Surrogate-model predictions:

ML-DFT (PBEsol) predicts that the BaZn5Fe4Co2Ru2(101) surface (P1) has a surface energy per unit area of 1.48 J/m^2.